Surrogate-model predictions

AlAs [F-43m], Be migration by the interstitial mechanism, zinc-blende, charge +2 by ML-estimated r2SCAN => migration barrier 0.53 eV
antiferrodistortive SrTiO₃, pair made of a tin substitutional on strontium and a magnesium substitutional on titanium (Sn_Sr–Mg_Ti) by ML-predicted HSE06 (remark: shallow levels aren't counted) => transition level below conduction band (+2/0) 2.66 eV
α-Al2O3 [R-3c], Ba on Al's site next to W on Al's site by ML-HSE06 => binding energy (positive if they attract) (Ba_Al(0) + W_Al(+3) → Ba_Al–W_Al(+3)) 0.5 eV
AlN [No. 186], Cdᵢ diffusion, wurtzite, neutral by estimated r2SCAN => migration barrier 0.59 eV
α-quartz SiO₂, pair made of an interstitial fluorine atom and an oxygen-site vacancy (Fᵢ–V_O) by estimated HSE06 => binding energy (positive if they attract) (Fermi level at mid-gap) 1.92 eV
beta-Ga2O3 [C2/m], Fe on Ga's site next to interstitial N by estimated HSE06 (remark: shallow levels aren't counted) => transition level above valence band (+2/+1) 1.32 eV
ZnO [No. 186], Siᵢ diffusion, wurtzite, +2 charge state by ML-estimated HSE06 => migration barrier 1.07 eV
CaF₂ [No. 225], Hfᵢ diffusion, fluorite-type, neutral by estimated HSE06 => migration barrier 1.37 eV
4H-SiC [P63mc], O on C's site next to interstitial Na by surrogate HSE06 (remark: shallow levels aren't counted) => transition level below conduction band (+3/+2) 2 eV
B1 MgO, pair made of an indium substitutional on magnesium and an aluminum substitutional on magnesium (In_Mg–Al_Mg) by estimated HSE06 => binding energy (positive if they attract) (Fermi level at the valence band's top) -0.41 eV
diamond cubic Si [No. 227], pair made of palladium at a substitutional site and palladium at a substitutional site (Pd_Si–Pd_Si) by estimated HSE06 => binding energy (positive if they attract) (between neutral defects) 1.27 eV
zinc-blende InP [No. 216], pair made of an interstitial cobalt atom and a boron substitutional on indium (Coᵢ–B_In) by ML-HSE06 => binding energy (positive if they attract) (between neutral defects) 0.22 eV